Approximate values from a learned model for possibly hypothetical materials (not calculations)

* face-centered cubic rhodium, dilute S impurity: ML-DFT-r2SCAN ΔH_sol (elemental solute reference) 1.07 eV
* fcc palladium, dilute Sc impurity: ML-DFT-r2SCAN ΔH_sol (elemental solute reference) -3.69 eV
* Ir (iridium) (Fm-3m, #225), dilute Sr impurity: ML-DFT-r2SCAN ΔH_sol (elemental solute reference) 3.53 eV
* alpha-tantalum, dilute Ni impurity: ML-DFT-r2SCAN ΔH_sol (elemental solute reference) 0.19 eV